Estimates, from a fitted model

Columns: ML-estimated room-temperature resistivity [μΩ cm]; ML-estimated Young modulus [GPa]; ML-estimated bulk modulus [GPa]; ML-estimated Debye characteristic temperature [kelvins]
LaSb2Rh2 = 75 119 110 250
Sr3N = 27 18.1 22 158
ZrTaNb = 54 86 140 195
CaPd2Pb = 29 64 80 181
cubic Mn4P (Pm-3m) = 200 185 120 431
Al2Pd = 8 115 120 356
Ho3CoB7 = 65 328 170 614
BaCu2Al9 = 21 115 75 413
Dy3B2Rh5 = 43 185 170 344
PrOsSi3 = 46 171 130 376
Co1.15Ga0.1Ge = 58 227 170 446
cubic PrTi4P12 (Im-3) = 190 196 120 548
Sc0.95La0.05 = 80 75 54 327
monoclinic Lu3Te4 (C2/m) = 100 68 45 185
NaAlGa0.1Ge0.9 = 675 50 38 280
Na5Ba3O = 39 11.8 11 146